Machine-learning estimates, not calculations

formula; case; method; remark; result
baddeleyite-type HfO2; scandium on the hafnium site complexed with phosphorus on the hafnium site (Sc_Hf–P_Hf); ML-predicted HSE06; shallow levels aren't counted; transition level above valence band (0/-2) 4.25 eV
4H-SiC; gallium on the carbon site complexed with arsenic on the carbon site (Ga_C–As_C); ML-estimated HSE06; shallow levels aren't counted; transition level above valence band (+1/0) 0.99 eV